Estimates from a network trained on simulations (not simulated directly).

compound  space group  case  theory  remark  result
As1 In1  #186  As_i, in the growth regime where the defect forms most readily  ML-r2SCAN with HSE06 band edges  further charges may be stable  formation energy with the Fermi level at midgap 2.41 eV
monoclinic lanthanum borate  #11  zinc substituting for boron, under the most favorable growth conditions for the defect  ML-r2SCAN with HSE06 band edges  further charges may be stable  formation energy with the Fermi level at midgap 0.33 eV
Mg1 Se2 Zn1  #122  Ti_Zn, in the growth regime where the defect forms most readily  ML-r2SCAN+rVV10 with HSE06 band edges  further charges may be stable  formation energy with the Fermi level at midgap 0.89 eV
BaZn2O3  Immm  Ca on Ba's site, in the growth that favours it most  ML-r2SCAN with HSE06 band edges  further charges may be stable  formation energy with the Fermi level at midgap 0.88 eV
Ag2 Cd1 S1 Se3 Si1  #8  Sb_Se  an ML model of the study of a defect (r2SCAN+rVV10, against HSE06's band edges)  further charges may be stable  ΔE_f of the defect at midgap under optimal growth conditions for its formation 1.33 eV
Bi1 Cu1 Ga2 Se4  #121  Ga_Cu, in the growth regime where the defect forms most readily  ML-r2SCAN with HSE06 band edges  further charges may be stable  formation energy with the Fermi level at midgap 0.63 eV
MgZrS3  Pnma  Mg on Zr's site, in the growth that favours it most  ML-r2SCAN with HSE06 band edges  further charges may be stable  formation energy with the Fermi level at midgap 1.25 eV
As2SeS2  P21/c  F on S's site, in the growth that favours it most  ML-r2SCAN+rVV10 with HSE06 band edges  further charges may be stable  formation energy with the Fermi level at midgap 0.98 eV
Cd1 O3 Zn2  #44  Cd_Zn, in the growth regime where the defect forms most readily  ML-r2SCAN with HSE06 band edges  further charges may be stable  formation energy with the Fermi level at midgap 0.41 eV
S4 W1 Zr1  #187  vanadium substituting for zirconium, in the growth regime where the defect forms most readily  ML-r2SCAN+rVV10 with HSE06 band edges  further charges may be stable  formation energy with the Fermi level at midgap 0.41 eV
Cs3BO3  P-1  interstitial W  an ML model of the study of a defect (r2SCAN, against HSE06's band edges)  further charges may be stable  ΔE_f of the defect at midgap under optimal growth conditions for its formation 4.90 eV
Al1 Bi1 Se3  #160  V_Bi, in the growth regime where the defect forms most readily  ML-r2SCAN+rVV10 with HSE06 band edges  further charges may be stable  formation energy with the Fermi level at midgap -0.01 eV